Predictions of a model fitted to DFT for possibly hypothetical materials

With ML-DFT-HSE06, we obtain for MgNb3O6 (space group P6322) an estimated band gap of 0.16 eV. With ML-DFT-HSE06, we obtain for monoclinic K<sub>2</sub>Al<sub>9</sub>Rh<sub>9</sub>O<sub>28</sub> (space group Pm) an estimated band gap of 3.29 eV. Calculations on monoclinic Ba<sub>4</sub>Ag<sub>2</sub>O<sub>7</sub> (space group P2<sub>1</sub>/c) with ML-DFT-HSE06 yield an estimated band gap of 2.42 eV. Calculations on tetragonal SnAu<sub>2</sub> (space group I4/mmm) with ML-DFT-HSE06 yield an estimated band gap of 0.00 eV.